Estimates for ideal, clean interfaces

hexagonal Ru(10-10) on top of C49 ZrSi2(021) was studied in estimated r2SCAN+rVV10, where its work of separation equals 4.68 J/m². Within estimated r2SCAN+rVV10, trigonal TiTe2(0001) on top of fluorite-type PtIn2(110) is found to have a work of separation of 0.74 J/m². Within estimated r2SCAN+rVV10, CsCl-type ThTe(110) on top of L10 MnPt(101) is found to have a work of separation of 2.46 J/m². monoclinic TaSb2(20-1) on top of B2 ErMg(100) was studied in estimated r2SCAN+rVV10, where its work of separation equals 2.6 J/m². Within estimated r2SCAN+rVV10, Fm-3m Al(100) on P63/mmc Ti2InN(10-10) is found to have a work of separation of 1.59 J/m². cubic TmAu(110) on top of rhombohedral InSe(0001) was studied in estimated r2SCAN+rVV10 (remark: this method failed a lab check: work of separation), where its work of separation equals 1.12 J/m². orthorhombic HfTe5(010) on top of hexagonal Ta2AlC(0001) was studied in estimated r2SCAN+rVV10, where its work of separation equals 1.97 J/m². Within estimated r2SCAN+rVV10, orthorhombic SrNbO3(010) on top of tetragonal SmSF(001) (remark: this method failed a lab check: work of separation) is found to have a work of separation of 1.86 J/m². cubic CeO2(111) on top of wurtzite-stannite Cu2MgSiSe4(010) was studied in estimated r2SCAN+rVV10, where its work of separation equals 0.7 J/m². P6/mmm CoSn(20-21) on Pnma Sr2Si(010) was studied in estimated r2SCAN+rVV10 (remark: this method failed a lab check: work of separation), where its work of separation equals 1.93 J/m². Within estimated r2SCAN+rVV10, R-3m PtCoO2(0001) on R-3m NiCl2(0001) (remark: this method failed a lab check: work of separation) is found to have a work of separation of 0.86 J/m². Cmcm TiSi2(010) on R-3m NaLuS2(10-14) was studied in estimated r2SCAN+rVV10 (remark: this method failed a lab check: work of separation), where its work of separation equals 1.1 J/m². Within estimated r2SCAN+rVV10, cubic PtSn2(110) on top of orthorhombic CaH2(100) (remark: this method failed a lab check: work of separation) is found to have a work of separation of 0.87 J/m². cubic Laves phase PrPt2(111) on top of cubic GaAs(110) was studied in estimated r2SCAN+rVV10 (remark: this method failed a lab check: work of separation), where its work of separation equals 2.01 J/m². Fm-3m Pd(100) on P63/mmc Ti(0001) was studied in estimated r2SCAN+rVV10, where its work of separation equals 5.75 J/m². Within estimated r2SCAN+rVV10, hexagonal NbSi2(0001) on top of fcc Th(100) is found to have a work of separation of 2.92 J/m². Within estimated r2SCAN+rVV10, α-Ti3AlC2(0001) on top of rhombohedral LaCuO3(11-20) is found to have a work of separation of 7 J/m². cubic V3Ge(110) on top of CsCl-type NdHg(111) was studied in estimated r2SCAN+rVV10, where its work of separation equals 3.19 J/m². monoclinic NbSb2(10-1) on top of cubic Rb2PtCl6(110) was studied in estimated r2SCAN+rVV10 (remark: this method failed a lab check: work of separation), where its work of separation equals 0.45 J/m². Within estimated r2SCAN+rVV10, orthorhombic TlF3(101) on top of rhombohedral NaYS2(0001) is found to have a work of separation of 1.31 J/m². TaN(11-20) (P-62m) on top of cubic ScSb(100) was studied in estimated r2SCAN+rVV10, where its work of separation equals 1.26 J/m². a TiN(001)/WO2(111) (tugarinovite type) stack was studied in estimated r2SCAN+rVV10 (remark: this method has passed no lab check, and failed one on pairs that react), where its work of separation equals 1.68 J/m². Within estimated r2SCAN+rVV10, cubic LaB6(111) on top of hexagonal Zr(10-11) is found to have a work of separation of 3.18 J/m². Within estimated r2SCAN+rVV10, fcc Co(111) on top of cubic Ni3Ge(111) is found to have a work of separation of 4.41 J/m². orthorhombic PdSi(101) on top of orthorhombic La4O4Se3(100) was studied in estimated r2SCAN+rVV10 (remark: this method failed a lab check: work of separation), where its work of separation equals 0.69 J/m². Within estimated r2SCAN+rVV10, AuCu3-type TmIn3(110) on top of tetragonal CuAlSe2(110) (remark: this method failed a lab check: work of separation) is found to have a work of separation of 1.16 J/m². Within estimated r2SCAN+rVV10, tetragonal TaO2(100) on top of orthorhombic SrCaSn(001) (remark: this method failed a lab check: work of separation) is found to have a work of separation of 1.06 J/m². Within estimated r2SCAN+rVV10, cubic ZrC(100) on top of orthorhombic AuSn4(010) is found to have a work of separation of 1.72 J/m². Within estimated r2SCAN+rVV10, TaN(11-20) (P-62m) on top of rhombohedral LiPb(11-20) is found to have a work of separation of 1.58 J/m². Within estimated r2SCAN+rVV10, P63/mcm Y5Si3(10-10) on Fm-3m GeTe(100) (remark: this method failed a lab check: work of separation) is found to have a work of separation of 2.32 J/m². hexagonal V2AlC(0001) on top of ferroelectric orthorhombic HfO2(210) was studied in estimated r2SCAN+rVV10 (remark: this method failed a lab check: work of separation), where its work of separation equals 2 J/m². tetragonal Mo2B(001) on top of tetragonal W2B(101) was studied in estimated r2SCAN+rVV10, where its work of separation equals 6.08 J/m².